Properties predicted by machine learning for possibly hypothetical materials (not calculations).

[ML-r²SCAN+rVV10] monoclinic Hf2CoIn in C2/m, #12, (100) surface: surface energy γ = 1.73 J/m²
[ML-r²SCAN+rVV10] triclinic Sr6PaSnP7 in P-1, #2 (remark: without LO-TO splitting): ω_max(Γ) = 325 1/cm
[ML-r²SCAN+rVV10] cubic Y4AlSe3 in Pm-3m, #221: compression modulus = 75 GPa
[ML-r²SCAN+U] SrLaMnTaO6 in Pc, (012) surface: surface energy γ = 1.21 J/m²
[ML-HSE06] monoclinic Na2Ca3(Se2)4 in C2/m, #12: predicted band-gap energy = 1.58 eV
[ML-r2SCAN] Be5Au/AlGaAs2 (110): interfacial energy = 1.06 J/m²
[ML-r2SCAN] monoclinic LaGa3Ag8Pt in C2/m, #12, (112) surface: surface energy γ = 0.97 J/m²
[ML-r²SCAN+rVV10 with HSE06 band edges] film of Cr (110) on quartz-structured GeO2 (0001): n-type SBH = 0.93 eV
[ML-r²SCAN+rVV10] rhombohedral TlLaSe2 in R-3m, #166: m_h = 0.35 mₑ
[ML-r²SCAN+U] cubic Pb2Ga2O7 in Fd-3m, #227, single Pb ↔ Ga site swap, charge: 0: ΔE for site exchange of a nearby atom pair = 0.96 eV
[ML-r²SCAN+D3] amorphous Ga0.1As0.04Te0.19Se0.67 (remark: a learned potential made the glass): energy of formation (E_form) = -0.09 eV atom⁻¹
[ML-r2SCAN] Sr4Bi7SbC4S20 in Ccc2: modulus of rigidity = 12.7 GPa